formula & space group & functional & result \\
\hline
P$_5$H$_{30}$C$_{28}$N$_5$O$_8$ & C2 & ML-r2SCAN+rVV10 & effective hole mass 14 m0 \\
CdSbAsO6 & P-31c & ML-r2SCAN & effective hole mass 4 m0 \\
BaCaPCl & R3m & ML-r2SCAN+rVV10 & effective hole mass 4 m0 \\
Na$_2$AtVO$_7$ & Cm & ML-r2SCAN+U & effective hole mass 8 m0 \\
H$_{23}$C$_{20}$N$_{21}$ & R3m & ML-r2SCAN+rVV10 & effective hole mass 13 m0 \\
K$_3$Ba$_2$Nb$_3$I$_{16}$O$_{15}$ & C2 & ML-r2SCAN+rVV10 & effective hole mass 1.8 m0 \\
C22H24O8 & P-1 & ML-r2SCAN+rVV10 & effective hole mass 8 m0 \\
Ba$_4$Sr$_4$SeS$_4$O$_3$ & P2$_1$/c & ML-r2SCAN & effective hole mass 1.4 m0 \\
GeBi$_4$Se$_8$ & F$\bar{4}$3m & ML-HSE06 with spin-orbit coupling where it matters, averaged at 300 K, over all directions & average hole effective mass (HSE06) 0.8 m0 \\
ordered In$_{0.875}$Al$_{0.125}$As & F$\bar{4}$3m & ML-r2SCAN+rVV10, averaged at 300 K & average effective mass of holes 0.5 m0 \\
MnMoTeO$_6$ & P2$_1$2$_1$2 & ML-r2SCAN+U+rVV10 & effective hole mass 6 m0 \\
Mn$_3$Fe$_3$Ni$_3$W$_3$O$_{22}$ & P$\bar{1}$ & ML-r2SCAN+U & effective hole mass 6 m0 \\
PaF$_5$ & Cmc2$_1$ & ML-r2SCAN & effective hole mass 5 m0 \\
K2Ag2GeSe4 & Fddd & ML-HSE06 with spin-orbit coupling where it matters, averaged at 300 K, over all directions & average hole effective mass (HSE06) 0.8 m0 \\
BaHg$_2$O$_2$F$_2$ & P4/mbm & ML-r2SCAN & effective hole mass 1.8 m0 \\
GdCrBr$_6$ & C2 & ML-r2SCAN+U+rVV10 & effective hole mass 2.4 m0 \\